Calculated results with some random noise added

| compound | space group | case | method | remark | result |
|---|---|---|---|---|---|
| α-quartz GeO2 | - | (N(O) + Al(Ge)) complex | approximate HSE06 | - | E_bind for Al(Ge)^0 + N(O)^0 ⇌ (Al(Ge)-N(O))^0 (positive if bound) 1.38 eV |
| polar orthorhombic HfO2 | Pca2_1 | (V(O) + C(O)) complex | approximate HSE06 | - | E_bind for C(O)^2- + V(O)^2+ ⇌ (C(O)-V(O))^0 (positive if bound) 1.96 eV |
| α-quartz SiO2 | P3_221 | (Zr(Si) + C(Si)) complex | approximate HSE06 | C_Si–Zr_Si(-2) has rearranged away from the named sites; the host may rearrange around C_Si–Zr_Si(-2); some electrons of C_Si(-2) may be the host's own; the host may rearrange around C_Si(-2) | E_bind for C(Si)^2- + Zr(Si)^0 ⇌ (C(Si)-Zr(Si))^2- (positive if bound) 2.96 eV |